Neural-network predictions (not first-principles results):

With ML-hybrid DFT (HSE06), we obtain for Ca₂LaAgF₈ [P4/mmm] an estimated E_gap of 5.35 eV.
Calculations on CaZn₈Hg₇S₁₄O₂ [P1] with ML-GW (G0W0 from r2SCAN) yield an estimated E_gap of 1.73 eV.
Calculations on C₈H₃Cl₃N₂O₂ [P1̄] with ML-hybrid DFT (HSE06) yield an estimated E_gap of 3.19 eV.
Calculations on Cs₂AgCeH₆ [P6̄] with ML-hybrid DFT (HSE06) yield an estimated E_gap of 2.98 eV.
With ML-hybrid DFT (HSE06), we obtain for Li₅Ca₉(BO₃)₇F₂ [P1] an estimated E_gap of 6.26 eV.
With ML-hybrid DFT (HSE06), we obtain for Rb₂EuI₄ [Pbam] an estimated E_gap of 3.21 eV.
Calculations on Mg₂HfO₄ [Pbam] with ML-DD-r2SCANH with spin-orbit coupling yield an estimated E_gap of 7.08 eV.
With ML-hybrid DFT (HSE06), we obtain for RbSn₂BrCl₄ [I4/mcm] an estimated E_gap of 3.44 eV.
With ML-hybrid DFT (HSE06), we obtain for Sr₆CeFe₃O₁₄ [Pmmm] an estimated E_gap of 0.00 eV.
With ML-hybrid DFT (HSE06), we obtain for ordered Sr₀.₇₅Ca₀.₂₅F₂ [I4/mmm] an estimated E_gap of 9.01 eV.
With ML-GW (G0W0 from r2SCAN), we obtain for K₃InTe₃ [Cmce] an estimated E_gap of 3.13 eV.
Calculations on Na₂LiY₂B₃N₆ [Pn3̄m] with ML-DD-RSH-CAM with spin-orbit coupling yield an estimated E_gap of 4.19 eV.
Calculations on Dy₂TeSe₂ [Immm] with ML-hybrid DFT (HSE06) (remark: 4f levels left out) yield an estimated E_gap of 2.09 eV.
With ML-hybrid DFT (HSE06), we obtain for Ho₅Ti₁₀Os₆Se₂S₄ [Cm] (remark: 4f levels left out) an estimated E_gap of 0.00 eV.
With ML-hybrid DFT (HSE06), we obtain for Sn₄SbGeTe₂ [P2/m] an estimated E_gap of 0.00 eV.
With ML-hybrid DFT (HSE06), we obtain for Ca₂In₂SeS₄ [P3̄m1] an estimated E_gap of 1.11 eV.
With ML-hybrid DFT (HSE06), we obtain for C₇H₇SrO₆S [C2/c] an estimated E_gap of 4.51 eV.
Calculations on SnTeS4 [C2/m] with ML-hybrid DFT (HSE06) yield an estimated E_gap of 1.10 eV.
With ML-hybrid DFT (HSE06), we obtain for Pr₂TeSe₂ [Pnma] (remark: 4f levels left out) an estimated E_gap of 0.68 eV.
Calculations on Ga₃O₃(PO₄) [P6̄2m] with ML-GW (G0W0 from r2SCAN) yield an estimated E_gap of 6.34 eV.
Calculations on TiTcO₄ [I4̄m2] with ML-hybrid DFT (HSE06) yield an estimated E_gap of 1.86 eV.
Calculations on CsV₂Cl₆ [C2/m] with ML-hybrid DFT (HSE06) yield an estimated E_gap of 0.27 eV.
With ML-evGW0, we obtain for ordered AgIn₀.₅Al₀.₅Te₂ [Pc] an estimated E_gap of 1.78 eV.
With ML-hybrid DFT (HSE06), we obtain for C₁₈H₂₀VN₄Br₈ [P1̄] an estimated E_gap of 2.95 eV.